Surrogate-model predictions (not simulated directly).

With ML-r2SCAN with HSE06 band edges, we obtain for the YNi₅–AlN(0001̄) interface (remark: this method failed a lab check) a ΦBn of 2.58 eV.
With ML-r2SCAN, we obtain for the (102) surface of MgHg4Te5 (space group I-4) (from the bulk band edges) an E_vac − E_VBM of 5.22 eV.